Machine-learning estimates for possibly hypothetical materials (not simulated directly)

Calculations on Cd and Mg on each other's sites in Cd3MgSe4 in P-43m (charge: 0) with ML-r²SCAN+rVV10 yield an E_f (close antisite pair) of 0.0 eV.